Machine-learning estimates, not calculations

## 4H-SiC [P6<sub>3</sub>mc, No. 186], sulfur–fluorine complex (S<sub>Si</sub>–F<sub>Si</sub>)
estimated HSE06 results
remark: shallow levels aren't counted
(2-/1-) thermodynamic transition level above the valence band edge: 3 eV

## baddeleyite-type HfO<sub>2</sub>, silicon–beryllium complex (Si<sub>Hf</sub>–Be<sub>Hf</sub>)
ML-predicted HSE06 results
remark: shallow levels aren't counted
(2-/0) thermodynamic transition level above the valence band edge: 1.62 eV

## θ-Al<sub>2</sub>O<sub>3</sub> [C2/m, No. 12], manganese–fluorine complex (Mn<sub>Al</sub>–F<sub>O</sub>)
ML-HSE06 results
remark: shallow levels aren't counted
(0/1+) thermodynamic transition level above the valence band edge: 2.43 eV

## GaAs, gallium–hafnium complex (Ga<sub>i</sub>–Hf<sub>Ga</sub>)
ML-predicted HSE06 results
remark: shallow levels aren't counted
(0/2+) thermodynamic transition level above the valence band edge: 1.14 eV

## AlN, phosphorus–sodium complex (P<sub>Al</sub>–Na<sub>Al</sub>)
ML-estimated HSE06 results
remark: shallow levels aren't counted
(1+/2+) thermodynamic transition level above the valence band edge: 0.37 eV